Ti10PtSb5 (I422) by ML-DFT-r2SCAN → reflection dip wavelength λ_dip 483 nm
LaIn₃Te₆ (P4/ncc, tetragonal), at 300 kelvin by ML-r2SCAN+rVV10 → 50% thermal conductivity accumulation frequency 21.5 1/cm
Sr₂Mn₂SSe₂F₂ (I4/mmm, tetragonal), at 300 kelvin by ML-DFT-r2SCAN → median free path ℓ of the phonons that carry heat 4.2 nm
Sc₂Ag₄Fe₃ (Fmmm, orthorhombic) by ML-DFT-r2SCAN → absorptive part ε2 of the complex permittivity for 633 nm light 17.8
YHfRe4 (P63mc) by ML-DFT-r2SCAN → cohesive energy per atom 7.19 eV/atom
BaScSb2 (Cmcm) by ML-DFT-r2SCAN → absorptive part ε2 of the complex permittivity for 633 nm light 10.3
MnCoGe₂ (C2/m, monoclinic) by ML-DFT-r2SCAN → interband imaginary permittivity ε″ at 0.5 eV 43.9
Yb₅GeAs₄ (I4/m, tetragonal) by ML-DFT-r2SCAN → interband imaginary permittivity ε″ at 1.25 eV 10.8
TiNi₁₂Ag₃ (Im3̄m, cubic) by ML-DFT-r2SCAN → absolute spin polarisation at the Fermi level 64.2 %
CaFeNpO5 (C2/c) by ML-r2SCAN+U → μ_0M_s 0.449 T
TiP on a Ge(111) substrate by ML-r2SCAN with HSE06 band edges (remark: this method failed a lab check) → p-SBH 0.10 eV
Ba₂MgInO₄ (P4/mmm, tetragonal) by ML-DFT-r2SCAN → F_vib(50 K) 45.3 meV/atom
K₃VF₈ (P6₃mc, hexagonal) by ML-r2SCAN shifted to the HSE06 gap → optical anisotropy Δn in the long-wavelength limit 0.0243
ordered Li₃Ta₀.₅Nb₀.₅S₄ (P2₁, monoclinic) by ML-DFT-r2SCAN → elastic constant C13 17 GPa
ZrNbAs (I4/mmm, tetragonal) by ML-DFT-r2SCAN → F_vib(100 K) 30.4 meV/atom
Nb₂PtN (P6₃/mmc, hexagonal) by ML-DFT-r2SCAN → average interband ε₂ between 800 and 2500 nm 39.9